Surrogate-model predictions for known or invented materials (not calculations)

formula	functional	remark	formation energy [eV/atom]
a-In$_{58}$Si$_{10}$Se$_9$S$_{23}$ (at.%)	ML-r2SCAN+rVV10	a learned potential made the glass	-0.3
a-ZrO$_2$–TiO$_2$–Ta$_2$O$_5$–Al$_2$O$_3$ (62.6 mol% ZrO$_2$, 27.5 mol% TiO$_2$, 5.5 mol% Ta$_2$O$_5$, 4.4 mol% Al$_2$O$_3$)	ML-r2SCAN+rVV10	a learned potential made the glass	-3.5